According to ML-DFT (r2SCAN), a neutral silicon vacancy (VSi) in hexagonal LaGe3Si2 in P6/mmm, no. 191 (Si-rich) has a defect formation energy of -0.25 eV.
According to ML-r²SCAN+rVV10, a neutral tellurium vacancy (VTe) in cubic Na3PuPa2Te8S3 in P213, no. 198 (Te-rich) has a defect formation energy of 0.67 eV.
At the ML-r²SCAN+U level, a neutral gold vacancy (VAu) in triclinic gold zirconium titanium oxide (Au2ZrTiO5) in P-1, no. 2 (Au-rich) shows a defect formation energy of 0.25 eV.
At the ML-DFT (r2SCAN) level, a neutral copper vacancy (VCu) in monoclinic Cu2SbCd2S5 in Cm, no. 8 (Cu-rich) shows a defect formation energy of 0.82 eV.
According to ML-DFT (r2SCAN), a neutral O vacancy in Ga2PtO5 in Pnma (O-rich) has a defect formation energy of 2.45 eV.
According to ML-DFT (r2SCAN), a neutral O vacancy in CuTa2(As2O7)3 in P21/c (O-rich) has a defect formation energy of 1.90 eV.
At the ML-r²SCAN+rVV10 level, a neutral Tl vacancy in TlRhGeSeS3 in R-3 (Tl-rich) shows a defect formation energy of 1.52 eV.
At the ML-DFT (r2SCAN) level, a neutral silicon vacancy (VSi) in orthorhombic ordered Sn0.5Si0.5O2 in Cmmm, no. 65 (Si-rich) shows a defect formation energy of 14.16 eV.
At the ML-DFT (r2SCAN) level, a neutral oxygen vacancy (VO) in monoclinic actinium lanthanum lutetium oxide (AcLa7Lu8O24) in C2, no. 5 (O-rich) shows a defect formation energy of 6.76 eV.
At the ML-DFT (r2SCAN) level, a neutral oxygen vacancy (VO) in trigonal barium indium ruthenium oxide (Ba3InRu2O9) in P-3m1, no. 164 (O-rich) shows a defect formation energy of 3.45 eV.
At the ML-DFT (r2SCAN) level, a neutral nitrogen vacancy (VN) in orthorhombic hafnium iron nitride (Hf4FeN2) in Cmcm, no. 63 (N-rich) shows a defect formation energy of 4.27 eV.
According to ML-DFT (r2SCAN), a neutral phosphorus vacancy (VP) in tetragonal ordered Mg0.5Zn0.5GeP2 in I-4, no. 82 (P-rich) has a defect formation energy of 2.32 eV.
At the ML-DFT (r2SCAN) level, a neutral tin vacancy (VSn) in cubic intermetallic Sr3Mn4Sn13 in Pm-3n, no. 223 (Sn-rich) shows a defect formation energy of 0.46 eV.
At the ML-DFT (r2SCAN) level, a neutral indium vacancy (VIn) in tetragonal indium selenide (In3Se) in I-4, no. 82 (In-rich) shows a defect formation energy of 0.17 eV.
According to ML-DFT (r2SCAN), a neutral Ni vacancy in SrLaNi4 in F-43m (Ni-rich) has a defect formation energy of 0.58 eV.
At the ML-DFT (r2SCAN) level, a neutral Tl vacancy in Tl3Pd2Si4 in C2/m (Tl-rich) shows a defect formation energy of 0.68 eV.